Machine-learning estimates:

formula; symmetry; system; method; defect formation energy [eV]
hexagonal CoTc₇; #187; neutral Tc vacancy, Tc-rich; ML-DFT-r2SCAN; 2.7